Properties predicted by machine learning for known or invented materials (not first-principles results):

ML-r2SCAN predicts that Ba8 Nd3 Ti1 (R3m) has a bulk modulus of 12.2 GPa.

ML-r2SCAN predicts that Cu5 Li1 Mg3 Mn1 Ni2 (P-4m2) has a bulk modulus of 101 GPa.

ML-r2SCAN predicts that Sc4NiRu (P4/mmm) has a bulk modulus of 83 GPa.

ML-r2SCAN gives PdO (P42/mmc) a bulk modulus of 181 GPa.

ML-r2SCAN predicts that C1 O1 Rh2 Y6 (Pm) has a bulk modulus of 89 GPa.

ML-r2SCAN gives Al2 Ca6 Ga6 Rh3 Sc3 (Ima2) a bulk modulus of 62 GPa.

ML-r2SCAN+rVV10 gives C4H14B5NO11 (P-1) a bulk modulus of 26.4 GPa.

ML-r2SCAN+U predicts that Sr3O5 (P-1) has a bulk modulus of 75 GPa.

ML-r2SCAN gives Te1 Zr2 (C2/m) a bulk modulus of 78 GPa.

ML-r2SCAN gives Mo1 Rh6 Sb2 (P-62m) a bulk modulus of 213 GPa.

ML-r2SCAN gives Cu1 Gd2 O6 Sn1 (P21/m) a bulk modulus of 160 GPa.

ML-r2SCAN gives Ga2 Mg1 Te4 (P212121) a bulk modulus of 28.7 GPa.

ML-r2SCAN+rVV10 gives As7 Ga8 N1 (P3m1) a bulk modulus of 81 GPa.

ML-PBEsol predicts that Cr5BiB2 (P4/m) has a bulk modulus of 207 GPa.

ML-r2SCAN predicts that Sr2La8Zn3Ag2 (Pmm2) has a bulk modulus of 32.3 GPa.

ML-r2SCAN+rVV10 gives Cl1 La3 O4 (Pnma) a bulk modulus of 73 GPa.

ML-r2SCAN gives Gd14 La21 Sc5 (P-6m2) a bulk modulus of 29.9 GPa.

ML-r2SCAN predicts that Ag3 Al1 La1 O12 Ta3 (R-3c) has a bulk modulus of 197 GPa.

ML-r2SCAN+rVV10 predicts that C12H20N2O2 (C2/c) has a bulk modulus of 13.0 GPa.

ML-r2SCAN predicts that O8 Te1 Ti1 W1 (C2/m) has a bulk modulus of 109 GPa.

ML-r2SCAN predicts that Re3 Ti1 W6 (R-3m) has a bulk modulus of 317 GPa.

ML-r2SCAN+rVV10 predicts that Ge5 Mg4 Te1 (R3m) has a bulk modulus of 52 GPa.

ML-r2SCAN+rVV10 gives Hg4 Po1 Se7 Zn4 (F-43m) a bulk modulus of 56 GPa.

ML-r2SCAN+rVV10 predicts that In27As24S4 (R3) has a bulk modulus of 55 GPa.